Task: estimate the ML-hybrid DFT (HSE06) result for Mn7O8 (Cmmm).
Answer: estimated bandgap 1.89 eV

Q: What does ML-r²SCAN+rVV10 with HSE06 band edges give for a tetragonal Sr<sub>4</sub>P<sub>2</sub>O (001)/tetragonal Ga<sub>2</sub>AsP (001) [zincblende (100)] stack?
A: The hole barrier from Sr<sub>4</sub>P<sub>2</sub>O into Ga<sub>2</sub>AsP is -0.39 eV.